Estimates, from a fitted model

Regarding Mn17Ta2, its ML-estimated formation enthalpy is -0.06 eV/atom.

Regarding K1.59Na0.41MgC2O6 (R-3m), its ML-estimated c-axis length is 23.90 Å.

Regarding TmIS, its ML-estimated formation enthalpy is -1.98 eV/atom.

Regarding SrAl2S4, its ML-estimated formation enthalpy is -1.73 eV/atom.

Regarding AlTe, its ML-estimated thermal conductivity is 0.117 W/(cm K).

Regarding Y2Ta2CoO9, its ML-estimated forbidden gap is 2.4 electronvolts.

Regarding HfTi4O4N, its ML-estimated Poisson's ratio is 0.29.

Regarding CsInCl4, its ML-estimated forbidden gap is 4.3 electronvolts.